amorphous GaGeTeSe (atomic ratio Ga:Ge:Te:Se = 9:21:58:12) / an ML model of a learned potential / density 5.2 g/cm³
amorphous Al–Mg–Si–Ti–O (16.4 at.% Al, 11.6 at.% Mg, 10.4 at.% Si, 1.6 at.% Ti and 60.1 at.% O) / an ML model of a learned potential / density 2.7 g/cm³
amorphous Sr–Si–Y–O (23.4 at.% Sr, 11 at.% Si, 8.1 at.% Y and 57.5 at.% O) / an ML model of a learned potential / density 4.2 g/cm³
amorphous Si–Y–Ti–O (25 at.% Si, 8.3 at.% Y, 1.4 at.% Ti and 65.3 at.% O) / an ML model of a learned potential / density 2.9 g/cm³